Provenance: each value below was estimated by a machine-learned model emulating the named method, and none was calculated or measured. Some random noise has been added.

Next is an interface between Rh2Ge and Si(001) containing one Ru atom in an interstitial position (remark: an idealized interface), where ML-r2SCAN puts the segregation energy (negative when the best interface site is more stable than a site inside the semiconductor) at about -2.4 eV.
Method: ML-HSE06; property: pair dissociation energy (energy needed to split the neutral pair into isolated neutral defects); structure: the first-neighbour pair formed by one La atom in place of a host Ge atom and In on a host lattice site in Ge; value: 0.6 eV.
Within the ML-HSE06 approximation, the pairing energy (isolated neutral defects minus neutral pair, positive if bound) for the Cr_i defect in the first coordination shell of a single Sb atom replacing O in TiO2 (P42/mnm) takes the value about 0.6 eV.
In the case of the 1NN complex of an interstitial Fe atom with Sn substituting for Ge in SiGe (F-43m), the pair stabilization energy (energy saved by combining two neutral defects into a neutral complex) from ML-HSE06 is 0.5 eV.
The ML-r2SCAN functional places the work of separation after relaxation for the Bi(0001)/V-ended 211 MAX-type V2AlC(0001) stack with an amount of F equivalent to 0.57 ML between the layers (remark: not checked against measurements) at about 1.01 J/m2.
In ML-r2SCAN, the segregation energy (minimum dopant energy over interface sites minus its energy within the semiconductor) associated with a single Mn interstitial at the buried interface of Pb-covered SiGe(001) (remark: an idealized interface) is -0.7 eV.
Note on SiGe, ordered as zinc blende (the real alloy is random) with one Se atom in place of a host Si atom sitting right next to an extra vanadium atom between lattice sites: pair stabilization energy (energy saved by combining two neutral defects into a neutral complex) with ML-HSE06 is 0.6 eV.
ML-r2SCAN relaxed work of separation (impurity left on the energetically preferred surface) for Cu(001) in contact with RuB2(110) (ruthenium diboride structure) across an interface containing an amount of B equivalent to 0.21 ML (remark: not checked against measurements): 2.9 J/m².
Q: What is the ML-HSE06 trapping energy (energy released when the neutral cluster binds one more neutral interstitial) for a single Sn3V defect in germanium with an interstitial Ag atom attached? A: 2.3 eV.
The ML-HSE06 number for the complex binding energy (sum of the two neutral formation energies minus that of the neutral pair) of quartz-type GeO2 containing an interstitial H atom and interstitial Na as nearest neighbours is 1.3 eV.
The bulk-to-interface segregation energy for the Li_i defect where WC meets Si(001) (remark: an idealized interface), according to ML-r2SCAN, is -0.30 eV.
With exchange and correlation described by ML-HSE06, the neutral-state binding energy for the 1NN complex of one Ni atom adsorbed on the sheet with As substituting for W in monolayer WSe2 is about 2.6 eV.
For the work of adhesion (energy per area to part the interface into relaxed surfaces, leaving the impurity where the energy is lower) for the Ca(111)/C-ended tungsten carbide-type WC(0001) junction incorporating 4.2e14 atoms/cm² of B (remark: this method has passed no lab check, and failed one on pairs that react), the ML-r2SCAN+rVV10 value is about 3.20 J/m2.
This section concerns the CuAu(101)/Zr-ended ZrB2(0001) (aluminium diboride structure) interface after the addition of B at a dose of 9.0e14 cm^-2 (remark: this method has passed no lab check, and failed one on pairs that react), whose interfacial work of separation (both surfaces relaxed, impurity retained by the one that binds it more strongly) in ML-r2SCAN+rVV10 is 3.5 J/m2.
If ML-r2SCAN is used for interstitial Cr at the junction of VSi2 (CrSi2 type) and Ge(111) (remark: an idealized interface), the resulting interfacial segregation energy (energy at the preferred interface site, taking the semiconductor interior as zero) is about -3.3 eV.
In this work, the interfacial segregation energy (energy at the preferred interface site, taking the semiconductor interior as zero) for an interface between Mo3Ge and Si(001) containing one Au atom in an interstitial position (remark: an idealized interface) at the ML-r2SCAN level is -2.5 eV.
